crystal, functional, remark, dielectric constant κ (static)
amorphous Hf77Ge14Zr9 oxide, ML-r2SCAN meta-GGA, a learned potential made the glass, 17.7
melt-quenched amorphous Hf24.6Al7.6Zr2.4O65.4, ML-r2SCAN meta-GGA, a learned potential made the glass, 17.5
"melt-quenched amorphous germanium-silicon-tellurium (35 at.% Ge, 33 at.% Si and 32 at.% Te)", ML-r2SCAN meta-GGA, a learned potential made the glass, 18.9
melt-quenched amorphous Si31.8Li3.1O65.1, ML-r2SCAN meta-GGA, a learned potential made the glass, 4.21
melt-quenched amorphous Si22.6Al12.5B5.2O35.2N24.4, ML-r2SCAN meta-GGA, a learned potential made the glass, 6.78
melt-quenched amorphous B28.6Na11.6Al4.5O55.4, ML-r2SCAN meta-GGA, a learned potential made the glass, 5.15
amorphous Al76Ag24 oxide, ML-r2SCAN meta-GGA, a learned potential made the glass, 9.7
amorphous Ba89Ag8Si3 oxide, ML-r2SCAN meta-GGA, a learned potential made the glass, 17.9